ML estimates for known or invented materials (not first-principles results).

We ran ML-HSE06 on Ba2PtIn [#8] and found that its predicted VBM–CBM gap is 0.00 eV.
We ran ML-G0W0 with spin-orbit coupling on YAg2BiS4 [I-42m] and found that its predicted VBM–CBM gap is 1.43 eV.
We ran ML-HSE06 on Cr4H7NO5 [#19] and found that its predicted VBM–CBM gap is 3.91 eV.
We ran ML-HSE06 on K2NaInP2 [#72] and found that its predicted VBM–CBM gap is 1.91 eV.
When H4C5 [#121] is calculated with ML-PBE0, the predicted VBM–CBM gap is 5.42 eV.
We ran ML-HSE06 on RbCs2YI6 [#146] and found that its predicted VBM–CBM gap is 4.58 eV.
When Ba4Cr4Se5S5 [#164] is calculated with ML-G0W0 with spin-orbit coupling, the predicted VBM–CBM gap is 1.33 eV.
When Rb2Ba2O3 [#12] is calculated with ML-HSE06, the predicted VBM–CBM gap is 2.12 eV.